Estimated by a model fitted to DFT

Pbcn Mo2C(010) on P63/mmc Mg(10-11) was studied in surrogate r2SCAN+rVV10, where its ideal work of separation (W_sep) equals 3.1 J/m2.
Within surrogate r2SCAN+rVV10, TaN(101̄0) (P6̄2m) covered by Zr₃AlN(001) is found to have an ideal work of separation (W_sep) of 4.07 J/m2.
La₂Pd₂O₅(110) covered by SnO₂(101) was studied in surrogate r2SCAN+rVV10, where its ideal work of separation (W_sep) equals 1.91 J/m2.
Within surrogate r2SCAN+rVV10, GaSe(0001) (P6₃/mmc) covered by NbGe₂(101̄0) (remark: this method failed a lab check: work of separation) is found to have an ideal work of separation (W_sep) of 0.7 J/m2.